According to ML-r2SCAN, the a-SiO₂/a-HfO₂ heterostructure with a ternary oxide interlayer of 75 cation% Po and 25 cation% Ti (remark: a learned potential made the glass; this method failed a lab check; the HfO2 is largely crystalline) has a shift in threshold voltage of -0.826 V.